According to ML-HSE06 on a learned potential's paths, barium diffusion via vacancies in barium cuprate (space group Cmcm) (ion charge: 2, path: the easiest) has a diffusion barrier of 1.3 eV. At the ML-r2SCAN+rVV10 on a learned potential's paths level, niobium diffusion via vacancies in NbMoMn₃P₅ (space group Pmma) (path: the easiest) shows a diffusion barrier of 2.8 eV. According to ML-HSE06 on a learned potential's paths, Ba migration by the vacancy mechanism in Ba7SrCd2Sb4Pt2O24 (space group P-1) (charge: 2, path: the easiest) has a diffusion barrier of 2.2 eV. At the ML-r2SCAN on a learned potential's paths level, oxygen diffusion via vacancies in CsHSi₂O₅ (space group Pnma) (ion charge: -2, path: the easiest) shows a diffusion barrier of 0.8 eV.